# Estimates from a network trained on simulations for known or invented materials (not first-principles results)

We ran ML-DFT (r2SCAN) on LiNi$_2$VS$_4$ (P$\bar{4}$2m, #111) and found that its vib. free energy (600 K) is -108 meV atom⁻¹.